According to ML-HSE06, on the structure from r²SCAN, BaAl2Ti2O8 in C2/c has an ε∞ (HSE06) of 2.83.